Machine-learning estimates, not calculations

| formula | functional | remark | work of separation [J/m²] |
|---|---|---|---|
| R-3m Bi(01-12) on top of Cmcm ScGe(111) | surrogate r2SCAN+rVV10 | - | 0.96 |
| I4/mmm La2O2Te(101) on P212121 BeO2H2(101) | surrogate r2SCAN+rVV10 | - | 0.63 |
| I41/amd TiO2(101) on P-3m1 Sm2O2S(0001) | surrogate r2SCAN+rVV10 | - | 1.27 |
| P63/mmc Os(10-11) on top of C2/m Pt3Si(10-1) | surrogate r2SCAN+rVV10 | - | 4.31 |
| Fm-3m Au(100) on top of Pm-3m VTc(110) | surrogate r2SCAN+rVV10 | - | 3.92 |
| K(110)/SrSnO3(001) stack | surrogate r2SCAN+rVV10 | this method failed a lab check: a work of adhesion's change between two substrates | 1.4 |
| P213 CoSi(100) on top of Fm-3m Al(100) | surrogate r2SCAN+rVV10 | - | 2.78 |
| Fm-3m Au(110) on top of F-43m InAs(100) | surrogate r2SCAN+rVV10 | this method failed a lab check: work of separation | 1.52 |